Estimates, from a fitted model

For each compound: ML-estimated lattice constant a [Å]; ML-estimated formation enthalpy [eV atom⁻¹]; ML-estimated CTE [10⁻⁶/K]; ML-estimated compression modulus [GPa]; ML-estimated thermal conductivity λ [W m⁻¹ K⁻¹]
Na$_3$CO$_3$F (#167): 6.38, -2.18, 26.5, 43, 1.99
Cd-Zn compound Cd$_{0.98}$Zn$_{0.02}$ (#194): 3.141, -0.03, 30.2, 45, 88
KMg$_4$As$_3$ (potassium magnesium arsenide) (#123): 4.368, -0.77, 20.6, 33, 3.13
Sm-Lu-In compound SmLuIn (#216): 6.89, -0.47, 12.7, 59, 8.4
HfAgSiAs (#129): 3.796, -0.53, 11.0, 120, 15.1
TaGaRh2 (Fm-3m): 5.631, -0.66, 9.7, 230, 12.0
tetragonal LiTlPd2S6 (I4_1/acd, no. 142): 9.13, -0.47, 14.4, 38, 1.86
Zn$_9$O$_8$ (zinc oxide) (#225): 4.358, -1.69, 16.1, 190, 7.4
LaSi$_{0.947}$Ga$_{1.8}$Mg$_{0.2}$ (#129): 7.53, -0.62, 14.5, 78, 10.4
Fe$_{0.18}$Mn$_{0.82}$S (iron manganese sulfide) (#225): 7.07, -0.90, 12.8, 65, 2.16
RbSe$_2$ (rubidium selenide) (#227): 10.06, -0.75, 34.2, 15, 0.69
Cd3Nb6S11 (P-3m1): 6.37, -1.10, 10.2, 75, 3.31
La$_{0.47}$Gd$_{0.53}$PO$_4$ (#141): 7.03, -3.39, 7.6, 130, 4.26
Ca2LiCo0.9Hf0.1N2 (P42/mnm): 5.993, -0.83, 13.4, 80, 3.17
La-Sr-Bi compound La$_{1.53}$Sr$_{2.47}$Bi$_3$ (#220): 9.29, -1.06, 15.7, 41, 0.95
Zr-Al-Pt compound ZrAl$_2$Pt$_5$ (#139): 4.173, -1.05, 10.4, 210, 18.0
LaFeCO (#166): 3.898, -1.54, 10.9, 120, 5.1
Ge(ZnSe$_2$)$_2$ (#82): 5.579, -0.64, 10.0, 45, 2.70
CsCaTeIO$_3$ (#187): 6.44, -1.96, 23.5, 25, 0.92
Na$_6$NiO$_4$ (sodium nickel oxide) (#186): 7.00, -1.48, 21.8, 57, 2.97
LiYbSO (#129): 3.710, -2.62, 14.6, 80, 3.83
tetragonal ErCu9.99Ga2.01 (I4/mmm, no. 139): 7.86, -0.19, 15.8, 130, 39.7
Cd-Co compound CdCo$_2$ (#227): 5.207, 0.15, 15.2, 130, 29.3
Tb-Nd-Ga compound TbNd$_4$Ga (#216): 8.49, -0.29, 12.7, 42, 2.58